crystal & symmetry & method & surface energy σ [J m⁻²] \\
\hline
cubic Mg6HfS8 (100) & Fm-3m, cubic & ML-r²SCAN & 0.49 \\
orthorhombic MoPd (101) & Pmma, orthorhombic & ML-r²SCAN & 2.41 \\
hexagonal V2SnN (0001) & P6_3/mmc, hexagonal & ML-PBEsol & 1.44 \\
tetragonal AlFeNbO6 (110) & P4_2nm, tetragonal & ML-r²SCAN & 0.81 \\